# Surrogate-model predictions for possibly hypothetical materials (not calculations)

Calculations on Ba2PtSi2 (P4/mbm) with ML-r2SCAN yield a Drude plasma energy ħΩ_p of 2.42 eV.
With ML-r2SCAN, we obtain for CaAgGa (P-6m2) a Drude plasma energy ħΩ_p of 5.60 eV.
Calculations on CaIrZn (P21/c) with ML-r2SCAN yield a Drude plasma energy ħΩ_p of 2.17 eV.
With ML-r2SCAN, we obtain for BaCu5Pt7 (P-1) a Drude plasma energy ħΩ_p of 3.06 eV.